| Crystal | Symmetry | System | Functional | Remark | Result |
|---|---|---|---|---|---|
| WSi2 on InAlP2(001) | - | - | ML-r2SCAN meta-GGA | - | energy per unit interface area 1.89 J m⁻² |
| Dy2ZnS4 | Pnma | Zn on S's site | ML-r²SCAN with HSE06 band edges | further charges may be stable; 4f levels left out | (0/1-) acceptor level above the valence band 3.15 eV |
| Sc2ZrAl | P4/mmm | (112) surface | an ML model of the study of adsorption in HSE06 (starting from r²SCAN's structures) | - | H adsorption energy (HSE06) -1.29 eV |
| RaGa2O(BO3)2 | R-3c | neutral V_Ra, Ra-rich conditions | ML-r2SCAN meta-GGA | - | defect formation energy 11.42 eV |
| interface between Au3Ti and a-ZrO2 | - | - | ML-r2SCAN meta-GGA | a learned potential made the glass; this method failed a lab check | EWF 4.13 eV |
| P4_2/nmc HfO2 (001) contacted by Pm-3m ErMg (100) | - | - | ML-r²SCAN+rVV10 with HSE06 band edges | this method failed a lab check; 4f levels left out | Schottky barrier height for electrons 1.27 eV |
| ScTiGa2Co2Pd2 | Imm2 | - | ML-r2SCAN meta-GGA | - | predicted VBM–CBM gap 0.00 eV |
| SrGe2As2 | P4_2mc | evaluated at temperature T = 300 K | ML-r²SCAN+rVV10 | - | lattice contribution to thermal conductivity in the isotopically pure limit 1.35 W m-1 K-1 |